Estimates from a network trained on simulations for materials that may not exist (not calculations).

With ML-r2SCAN, we obtain for Bi2Rh3As in Cmc2_1 an estimated bandgap of 0.00 eV.
With ML-r2SCAN, we obtain for a (001)-oriented AlCoNb surface in Cmcm a surface energy of 2.43 J/m2.
With ML-r2SCAN, we obtain for Al6GaAg12 in R-3 a formation energy from the elements of -0.01 eV/atom.
With ML-r2SCAN, we obtain for B and Ho on each other's sites in Ho4BC2 in P63/m (charge: 0) an energy cost of swapping two nearby atoms of 5.93 eV.
Calculations on the (012) surface of CsTe in Fddd (from the bulk band edges) with ML-HSE06 yield an E_vac − E_VBM of 3.65 eV.
With ML-LDA, we obtain for the (001) surface of Cu2GeS3 in Imm2 a surface energy of 0.56 J/m2.
With ML-r2SCAN with HSE06's shift, we obtain for amorphous Co60Nb24La16 oxide (remark: a learned potential made the glass; this method failed a lab check) an estimated optical gap E_opt from Tauc extrapolation of 4.03 eV.
Calculations on In2YCuS4 in C2 with ML-r2SCAN (remark: without LO-TO splitting) yield a highest phonon wavenumber at q = 0 (without LO–TO splitting) of 317 cm⁻¹.
With ML-HSE06, we obtain for Si–Ta–Al–Y–O–N glass (14.3 at.% Si, 13.9 at.% Ta, 6.2 at.% Al, 2.2 at.% Y, 38 at.% O and 25.3 at.% N) (remark: a learned potential made the glass) an estimated band gap Eg including band-tail states of 3.45 eV.
Calculations on a (331)-oriented InCoAu2 surface in Fm-3m with ML-r2SCAN+rVV10 yield a WF of 4.71 eV.
With ML-r2SCAN+rVV10 with HSE06 band edges, we obtain for the tetragonal InGaAs2(100) [zincblende (110)]/cubic Cs2PbCl6(100) heterointerface a valence band offset of InGaAs2 with respect to Cs2PbCl6 of 2.20 eV.
Calculations on AgSe glass (atomic ratio Ag:Se = 47:53) with ML-r2SCAN+rVV10 (remark: a learned potential made the glass) yield an E_form of -0.03 eV/atom.
With ML-r2SCAN+rVV10, we obtain for Cd2Ca3Ba3Te5S3 in Pmmn a K0 of 40.7 GPa.
Calculations on a (211)-oriented Bi4Ni3La3 surface in I-43d with ML-r2SCAN yield an energy of hydrogen adsorption with the regularized-restored SCAN (r²SCAN) functional of -0.56 eV.
With ML-r2SCAN, we obtain for Fe3YRbCs3O8 in P1 a high-frequency relative permittivity of 3.68.
Calculations on mullite-type Bi2Al4O9(100) contacted by orthorhombic FeAl3Si2(001) with ML-r2SCAN+rVV10 with HSE06 band edges (remark: this method failed a lab check) yield a Schottky barrier height for electrons of 0.82 eV.
With ML-r2SCAN, we obtain for Al3Zr2Si2 in Cm a plasma energy ħω_p of 3.94 eV.
With ML-HSE06, we obtain for Bi2Hg2Sr in I4_1/amd an estimated bandgap of 0.00 eV.
With ML-r2SCAN+rVV10, we obtain for Os(0001) on KTaO3(110) (cubic perovskite structure) (remark: this method failed a lab check) a work of separation of 1.17 J/m2.
With ML-r2SCAN+rVV10, we obtain for the 1L-PtTe2/ZrSiSe interface an ideal work of separation (unrelaxed) of 0.32 J/m2.
With ML-r2SCAN+rVV10 with HSE06 band edges, we obtain for CuZn(110) on SiO2(111) (α-cristobalite structure) a Schottky barrier height for electrons of 4.74 eV.
With ML-r2SCAN, we obtain for the dilute limit of Pt doping in Zr in P6_3/mmc a solution energy E_sol (elemental solute reference) of -1.28 eV.
With ML-HSE06, we obtain for a (001)-oriented NbThLa5O12 surface in P1 (from the bulk band edges) an E_vac − E_VBM of 5.67 eV.
With ML-r2SCAN+rVV10 with HSE06 band edges, we obtain for the 1L-HfS2/Ir(111) interface (remark: this method failed a lab check) a Schottky barrier height for electrons of 0.58 eV.
With ML-r2SCAN with HSE06 band edges, we obtain for an O monovacancy in IrInCa2O6 in P2_1/c (remark: further charges may be stable) a transition level ε(0/+1) measured from the VBM of 1.10 eV.
Calculations on Pb3Lu on amorphous SiO2 with ML-r2SCAN (remark: a learned potential made the glass) yield a work of separation W_sep without relaxation of 0.19 J/m2.
Calculations on CrSr4As3O12 in Cmmm with ML-r2SCAN+U (remark: without LO-TO splitting) yield a highest phonon wavenumber at q = 0 (without LO–TO splitting) of 800 cm⁻¹.
With ML-r2SCAN+rVV10, we obtain for Mg3K6Ge2S9O13 in P2_1/c a G of 16.7 GPa.
With ML-r2SCAN+rVV10, we obtain for a neutral S monovacancy in NpLi2K2S4 in C2/m (sulfur-rich environment) an E_form of 3.99 eV.
Calculations on the InAsP (68.75% P)–InAlAs (12.5% In) heterointerface, (001) orientation, at the in-plane lattice constant of AlAs with ML-HSE06 with spin–orbit coupling (remark: this method failed a lab check) yield a conduction band offset of In0.125Al0.875As with respect to InAs0.3125P0.6875 of 0.52 eV.
With ML-r2SCAN+U and HSE06, we obtain for Cu3Te4O10F2 in C2/m a static k value of 13.3.
With ML-r2SCAN and r2SCAN+rVV10, we obtain for Cd6YLaAs6 in R3c a static k value of 27.3.